{"formula": "sodium silver iridium fluoride NaAgIrF6", "sg": "P-31c, #163", "case": "(0001)-oriented surface, from the bulk band edges", "xc": "ML-DFT-HSE06", "ionization potential [eV]": 7.40}